{"compound": "Hf₂TiN₄", "space_group": "Cmcm", "method": "ML-r2SCAN shifted to the HSE06 gap", "n_c(589 nm)": 3.49}
{"compound": "MnGeOSe", "space_group": "P63mc", "method": "ML-r2SCAN+rVV10 shifted to the HSE06 gap", "n_c(589 nm)": 2.99}
{"compound": "RbBaI₃", "space_group": "Cmcm", "method": "ML-r2SCAN+rVV10 shifted to the HSE06 gap", "n_c(589 nm)": 1.88}
{"compound": "ordered Rb₂Na₀.₅Li₁.₅TiTe₄", "space_group": "C222", "method": "ML-r2SCAN+rVV10 shifted to the HSE06 gap", "n_c(589 nm)": 2.78}
{"compound": "K₂HgGeS₄", "space_group": "I4̄2m", "method": "ML-r2SCAN shifted to the HSE06 gap", "n_c(589 nm)": 2.48}
{"compound": "Zn₂Fe₃CrO₈", "space_group": "R3̄m", "method": "ML-r2SCAN+U shifted to the HSE06 gap", "n_c(589 nm)": 2.21}
{"compound": "YLuTl₂F₁₂", "space_group": "P1̄", "method": "ML-r2SCAN shifted to the HSE06 gap", "n_c(589 nm)": 1.59}
{"compound": "Cs₃In₅Si₄O₁₄", "space_group": "P6̄m2", "method": "ML-r2SCAN shifted to the HSE06 gap", "n_c(589 nm)": 1.89}
{"compound": "Sr₂V(BO₃)₂", "space_group": "R3̄m", "method": "ML-r2SCAN+U shifted to the HSE06 gap", "n_c(589 nm)": 1.78}
{"compound": "BeSc₂PuO₈", "space_group": "Cmmm", "method": "ML-r2SCAN+U shifted to the HSE06 gap", "n_c(589 nm)": 2.60}
{"compound": "Li₂CdSnBr₆", "space_group": "R3", "method": "ML-r2SCAN+rVV10 shifted to the HSE06 gap", "n_c(589 nm)": 2.17}
{"compound": "Bi₂Si₂O₇", "space_group": "P1̄", "method": "ML-r2SCAN shifted to the HSE06 gap", "n_c(589 nm)": 2.03}
{"compound": "SnCr3S3", "space_group": "P63/m", "method": "ML-r2SCAN shifted to the HSE06 gap", "n_c(589 nm)": 3.72}
{"compound": "InAlS₃", "space_group": "P6₁", "method": "ML-r2SCAN shifted to the HSE06 gap", "n_c(589 nm)": 2.39}
{"compound": "SnGa₂Sb₂O₇", "space_group": "R32", "method": "ML-r2SCAN shifted to the HSE06 gap", "n_c(589 nm)": 2.04}
{"compound": "ordered FeSn₀.₅Ge₀.₅SO", "space_group": "P2₁/c", "method": "ML-r2SCAN shifted to the HSE06 gap", "n_c(589 nm)": 3.08}